Learned estimates of DFT results.

Fe8B16H (P3m1, no. 156) was studied in ML-r2SCAN, where its formation energy from the elements equals -0.12 eV/atom. Within ML-r2SCAN0, Gd4Ti3O12 (P-1, no. 2) (remark: without LO-TO splitting) is found to have a highest Γ-point phonon frequency of 799 cm-1. Sc3P(010) (Cmcm, no. 63) was studied in ML-r2SCAN, where its workfunction equals 3.53 eV. the Cu2SnTe3(010) [Imm2]/InSb(111)A [F-43m] interface was studied in ML-r2SCAN+rVV10 with HSE06 band edges (remark: this method failed a lab check), where its n-SBH equals 0.09 eV. Ca3Ni3PdO8 (R-3m, no. 166) was studied in ML-r2SCAN+U, where its bulk elastic modulus equals 139 GPa. Within ML-r2SCAN with HSE06's shift, amorphous Ta66S26Ga8 oxide (remark: a learned potential made the glass; this method failed a lab check) is found to have an estimated Tauc gap of 4.70 eV. A Sb-for-Sn substitution (Sb_Sn) in Ag2SnSSe2 (Cmc21, no. 36) (at the defect's most favorable μ limit) was studied in ML-r2SCAN+rVV10 with HSE06 band edges (remark: further charges may be stable), where its energy of defect formation with the Fermi level at the gap centre equals 0.53 eV. amorphous Sc-W-O-N (cation ratio Sc:W = 71:29, N/(N+O) = 0.31) was studied in ML-r2SCAN (remark: a learned potential made the glass), where its static dielectric constant equals 21.7. K2BeH4 (I4/mmm, no. 139) was studied in ML-r2SCAN (remark: without LO-TO splitting), where its highest Γ-point phonon frequency equals 1667 cm-1. amorphous Si0.638C0.106N0.255:H (6 at.% H, 2.526 g/cc) was studied in ML-r2SCAN (remark: a learned potential made the glass), where its static dielectric constant equals 13.4. Within ML-r2SCAN, Mg3Sc2Mn2Cr4Os (P4/mmm, no. 123) is found to have a formation energy from the elements of 0.01 eV/atom. AlP2O6 (Cmmm, no. 65) was studied in ML-r2SCAN, where its static dielectric constant ε0 equals 6.41. TlGaGe2O6(110) (P-43m, no. 215) (from the bulk band edges) was studied in ML-r2SCAN, where its valence band maximum below the vacuum level equals 7.60 eV. A missing O atom (v_O) in NaAc(SeO4)2 (P-1, no. 2) was studied in ML-HSE06 (remark: further charges may be stable), where its trap level Et − Ev (+/0) equals 1.38 eV. An Al-on-Sr antisite (Al_Sr) in Sr11Al14O32 (C2, no. 5) was studied in ML-DD-RSH-CAM (remark: further charges may be stable), where its trap level Et − Ev (+/0) equals 5.57 eV. La3MgZr2Al2O10(105) (I4mm, no. 107) was studied in ML-PBEsol, where its workfunction equals 3.01 eV. Within ML-r2SCAN+U+rVV10, KRbCrCl4 (P21, no. 4) is found to have a conduction-band effective mass of 8.1 m_e. Within ML-r2SCAN+U, Ca2CrF8 (C2/m, no. 12) is found to have a conduction-band effective mass of 14.9 m_e. Ga17RuMo2SbO36 (P1) was studied in ML-r2SCAN, where its estimated Eg equals 0.81 eV. Within ML-r2SCAN, Mg3ZnO4 (I-43m, no. 217) is found to have an estimated Eg of 4.01 eV. Within ML-r2SCAN+rVV10, ruthenium dissolved at low concentration in bismuth (R-3m, no. 166) is found to have a dissolution energy from the elemental solute of 2.42 eV. BeTi4O9 (Ccc2, no. 37) was studied in ML-HSE06, where its estimated Eg equals 4.05 eV. The (100) surface of Rb2Sc4O7 (C2/m) was studied in ML-r2SCAN+rVV10, where its valence band maximum below the vacuum level equals 3.25 eV. amorphous Ge–Sb–Te–Se (27 at.% Ge, 26 at.% Sb, 14 at.% Te and 33 at.% Se) was studied in ML-r2SCAN+D3 (remark: a learned potential made the glass), where its per-atom formation energy equals -0.05 eV/atom.